Values estimated by a neural network for materials that may not exist:

[ML-r²SCAN] Al10BaC6Ge2 in No. 5, at 300 K: percentage contribution of four-phonon processes to the scattering of heat-carrying phonons = 3.37